Compound & Symmetry & Theory & Valence-band spin-splitting energy [meV] \\
\hline
H2 In2 O1 S1 Se2 & No. 2 & ML-r2SCAN + spin-orbit coupling & 0.0 \\
At1 Br5 Li6 & No. 12 & ML-r2SCAN + spin-orbit coupling & 0.0 \\
NbSeO5 & P1 & ML-r2SCAN + spin-orbit coupling & 2.6 \\
Ag1 As1 O4 Tl2 & No. 14 & ML-r2SCAN + spin-orbit coupling & 0.0 \\